Surrogate-model predictions

Task: estimate the surrogate r²SCAN+rVV10 result for hexagonal Pt₂B(101̄0)/marcasite-type CuSe₂(010).
Answer: work of separation 1.19 J/m2

Task: estimate the surrogate r²SCAN+rVV10 result for α-W(111)/rhombohedral MnTiO₃(0001) (remark: this method failed a lab check: work of separation).
Answer: work of separation 2.25 J/m2

Q: What does surrogate r²SCAN+rVV10 give for tetragonal YB₄(100)/bcc Na(110)?
A: The work of separation is 1.4 J/m2.

Task: estimate the surrogate r²SCAN+rVV10 result for CrB-type NiB(010)/γ′-Cu₃Al(001).
Answer: work of separation 2.75 J/m2

Q: What does surrogate r²SCAN+rVV10 give for R3m NiS(02-21) on P-3m1 SrMg2N2(10-11) (remark: this method failed a lab check: work of separation)?
A: The work of separation is 1.09 J/m2.

Task: estimate the surrogate r²SCAN+rVV10 result for I4/m Ti5Se4(100) on I4/mcm Hf2Ge(112).
Answer: work of separation 1.72 J/m2

Task: estimate the surrogate r²SCAN+rVV10 result for Pm-3m ScAl3(100) on P63/mmc Tb(10-10).
Answer: work of separation 2.6 J/m2

Task: estimate the surrogate r²SCAN+rVV10 result for rhombohedral MnTiO₃(011̄2)/cubic Li₂S(110).
Answer: work of separation 0.85 J/m2

Q: What does surrogate r²SCAN+rVV10 give for BaO-terminated BaTiO₃(001) (cubic perovskite type) with a Rh(001) overlayer (remark: this method failed a lab check: a work of adhesion's change between two substrates)?
A: The work of separation is 0.89 J/m2.

Task: estimate the surrogate r²SCAN+rVV10 result for Pm-3n Nb3Sn(110) on Pbcm TlF(100) (remark: this method failed a lab check: work of separation).
Answer: work of separation 1.36 J/m2

Q: What does surrogate r²SCAN+rVV10 give for A15 Cr₃Si(100)/hexagonal BeO(112̄0) (remark: this method failed a lab check: work of separation)?
A: The work of separation is 1.31 J/m2.

Q: What does surrogate r²SCAN+rVV10 give for Pm-3m YAg(100) on P42/nmc ZrO2(001) (remark: this method failed a lab check: work of separation)?
A: The work of separation is 2.82 J/m2.

Task: estimate the surrogate r²SCAN+rVV10 result for tetragonal Ni₂B(110)/orthorhombic V₃B₄(001).
Answer: work of separation 4.96 J/m2

Q: What does surrogate r²SCAN+rVV10 give for cubic OsSi(100)/trigonal CdAs₂O₆(101̄0)?
A: The work of separation is 3.23 J/m2.

Q: What does surrogate r²SCAN+rVV10 give for orthorhombic V₂C(010)/orthorhombic Co₂Si(101)?
A: The work of separation is 5.06 J/m2.

Q: What does surrogate r²SCAN+rVV10 give for hexagonal NbN(101̄0)/cubic AgBr(100) (remark: this method failed a lab check: work of separation)?
A: The work of separation is 0.6 J/m2.

Task: estimate the surrogate r²SCAN+rVV10 result for R-3c Ni3C(01-12) on Fm-3m Ni(111).
Answer: work of separation 3.94 J/m2

Task: estimate the surrogate r²SCAN+rVV10 result for N-terminated Ti₃AlN(111) (antiperovskite type) with a Cu(111) overlayer (remark: this method has passed no lab check, and failed one on pairs that react).
Answer: work of separation 2.65 J/m2

Task: estimate the surrogate r²SCAN+rVV10 result for tetragonal Ti₂N(110)/wurtzite-derived Zn₂PN₃(100) (remark: this method failed a lab check: work of separation).
Answer: work of separation 2.99 J/m2

Task: estimate the surrogate r²SCAN+rVV10 result for Pm-3m Ti3InN(100) on Pnma TiB(101).
Answer: work of separation 4.47 J/m2

Task: estimate the surrogate r²SCAN+rVV10 result for Al-terminated V₂AlC(0001) (211 MAX type) with a Ti(0001) overlayer (remark: this method has passed no lab check, and failed one on pairs that react).
Answer: work of separation 4.18 J/m2

Q: What does surrogate r²SCAN+rVV10 give for I41md TaAs(001) on R-3m B(01-12) (remark: this method failed a lab check: work of separation)?
A: The work of separation is 4.38 J/m2.

Q: What does surrogate r²SCAN+rVV10 give for orthorhombic Pd₇Se₄(010)/rhombohedral CdCN₂(011̄2) (remark: this method failed a lab check: work of separation)?
A: The work of separation is 0.99 J/m2.

Q: What does surrogate r²SCAN+rVV10 give for orthorhombic Sr₂PdO₃(001)/tetragonal CuGaS₂(110)?
A: The work of separation is 0.52 J/m2.

Task: estimate the surrogate r²SCAN+rVV10 result for tetragonal Sn(100)/fcc Rh(100).
Answer: work of separation 3.58 J/m2

Q: What does surrogate r²SCAN+rVV10 give for trigonal TiTe₂(0001)/Ruddlesden-Popper Ca₃Ti₂O₇(110) (remark: this method failed a lab check: work of separation)?
A: The work of separation is 0.31 J/m2.

Task: estimate the surrogate r²SCAN+rVV10 result for tetragonal Hf₃Si₂(100)/cubic Na₂Se(110) (remark: this method failed a lab check: work of separation).
Answer: work of separation 1.34 J/m2

Task: estimate the surrogate r²SCAN+rVV10 result for α-Th(111)/hexagonal ZrB₂(101̄1).
Answer: work of separation 2.95 J/m2

Q: What does surrogate r²SCAN+rVV10 give for hexagonal Zr(0001)/cubic YB₆(110)?
A: The work of separation is 4.28 J/m2.

Task: estimate the surrogate r²SCAN+rVV10 result for AlF₃(101̄0) (rhombohedral trifluoride type) with a Pt(001) overlayer (remark: this method failed a lab check: a work of adhesion's change between two substrates).
Answer: work of separation 0.23 J/m2

Task: estimate the surrogate r²SCAN+rVV10 result for Al3Sc(111) on Na2O(110) (antifluorite structure) (remark: this method failed a lab check: a work of adhesion's change between two substrates).
Answer: work of separation 1.33 J/m2

Q: What does surrogate r²SCAN+rVV10 give for L12 NbIr₃(110)/monoclinic Nb₂O₅(100) (remark: this method failed a lab check: work of separation)?
A: The work of separation is 2.31 J/m2.